Estimated by a model fitted to DFT

Q: What does ML-predicted hybrid DFT (HSE06) give for Ga-site C paired with Ga-site Ba (C$_{Ga}$–Ba$_{Ga}$) in GaN (gallium(III) nitride) (remark: shallow levels aren't counted)?
A: The (+1/0) CTL above the VBM is 0.99 eV.

Task: estimate the ML-hybrid DFT (HSE06) result for N in an interstitial position paired with Zn-site Si (N$_{i}$–Si$_{Zn}$) in ZnO (zinc(II) oxide) (remark: shallow levels aren't counted).
Answer: (+2/+1) CTL above the VBM 0.41 eV

Q: What does surrogate hybrid DFT (HSE06) give for O-site N paired with O-site C (N$_{O}$–C$_{O}$) in A-type lanthana (remark: shallow levels aren't counted)?
A: The (+7/+5) CTL above the VBM is 0.95 eV.

Q: What does ML-estimated hybrid DFT (HSE06) give for a C interstitial paired with Si-site Cu (C$_{i}$–Cu$_{Si}$) in β-silicon carbide (remark: shallow levels aren't counted)?
A: The (0/−1) CTL above the VBM is 1.39 eV.

Task: estimate the ML-estimated hybrid DFT (HSE06) result for S on O's site next to interstitial Cl in α-Al2O3 (R-3c) (remark: shallow levels aren't counted).
Answer: (0/−1) CTL above the VBM 4.6 eV

Q: What does ML-hybrid DFT (HSE06) give for Y on Zr's site next to interstitial Cr in monoclinic ZrO2 (P21/c) (remark: shallow levels aren't counted)?
A: The (+3/+2) CTL above the VBM is 0.2 eV.

Task: estimate the ML-hybrid DFT (HSE06) result for Na on Si's site next to interstitial F in α-quartz SiO2 (P3221) (remark: shallow levels aren't counted).
Answer: (−2/−3) CTL above the VBM 4.45 eV

Task: estimate the ML-estimated hybrid DFT (HSE06) result for Al-site Mn paired with Al-site Ge (Mn$_{Al}$–Ge$_{Al}$) in AlN (aluminum nitride) (remark: shallow levels aren't counted).
Answer: (+2/+1) CTL above the VBM 0.8 eV

Task: estimate the ML-estimated hybrid DFT (HSE06) result for Hf-site Mn paired with Hf-site Mg (Mn$_{Hf}$–Mg$_{Hf}$) in monoclinic hafnia (P2$_1$/c, #14) (remark: shallow levels aren't counted).
Answer: (−4/−5) CTL above the VBM 5.55 eV

Q: What does surrogate hybrid DFT (HSE06) give for In-site Be paired with In-site Al (Be$_{In}$–Al$_{In}$) in bixbyite indium(III) oxide (remark: shallow levels aren't counted)?
A: The (0/−1) CTL above the VBM is 1.33 eV.

Task: estimate the ML-predicted hybrid DFT (HSE06) result for a B substitutional on Cu neighboring a Mn interstitial defect in cubic Cu2O (Pn-3m) (remark: shallow levels aren't counted).
Answer: (+2/+1) CTL above the VBM 0.76 eV

Task: estimate the ML-estimated hybrid DFT (HSE06) result for Lu on Zr's site next to Si on Hf's site in HfZrO4 (Pc) (an ordered alloy) (remark: shallow levels aren't counted).
Answer: (0/−1) CTL above the VBM 1.11 eV

Q: What does ML-estimated hybrid DFT (HSE06) give for O-site S paired with O-site Br (S$_{O}$–Br$_{O}$) in beta-gallium(III) oxide (remark: shallow levels aren't counted)?
A: The (+5/+3) CTL above the VBM is 0.93 eV.

Q: What does ML-estimated hybrid DFT (HSE06) give for O in an interstitial position paired with a N monovacancy (O$_{i}$–V$_{N}$) in beta-silicon nitride (remark: shallow levels aren't counted)?
A: The (+1/−1) CTL above the VBM is 1.88 eV.